compound, symmetry, functional, result
orthorhombic TaCl₅ (tantalum chloride), "Pnma, #62", ML-r2SCAN+rVV10 shifted to the HSE06 gap, predicted onset–gap separation (E_onset − E_gap) 0.088 eV
monoclinic SrTi₄O₈ (strontium titanium oxide), "C2/m, #12", ML-r2SCAN+U, predicted slope of Eg versus the natural logarithm of volume 2.11 eV